* Ruddlesden–Popper Ba3Zr2O7: ML-r2SCAN0 static permittivity 35
* K2AgAl3F12 (R-3m): ML-r2SCAN meta-GGA static permittivity 8
* CaZn2Se3 (C2): ML-r2SCAN meta-GGA static permittivity 10
* BaGe(AsO4)2 (C2/c): ML-r2SCAN meta-GGA static permittivity 9